{"formula": "Te in Ta at 750 K", "xc": "ML-r2SCAN meta-GGA", "GB segregation free energy [eV]": -0.9}
{"formula": "Ru solute in hcp Co at 500 K", "xc": "ML-r2SCAN meta-GGA", "GB segregation free energy [eV]": -0.2}
{"formula": "Br-doped Al at 400 K", "xc": "ML-r2SCAN meta-GGA", "GB segregation free energy [eV]": -1.7}
{"formula": "Sb-doped Ru at 600 K", "xc": "ML-r2SCAN meta-GGA", "GB segregation free energy [eV]": -0.8}
{"formula": "Zr in Al at 500 K", "xc": "ML-r2SCAN meta-GGA", "GB segregation free energy [eV]": -0.5}
{"formula": "Mn in Cu at 500 K", "xc": "ML-r2SCAN meta-GGA", "GB segregation free energy [eV]": -0.2}
{"formula": "Cr-doped Pd at 750 K", "xc": "ML-r2SCAN meta-GGA", "GB segregation free energy [eV]": -0.1}
{"formula": "Se in Ni at 800 K", "xc": "ML-r2SCAN meta-GGA", "GB segregation free energy [eV]": -0.9}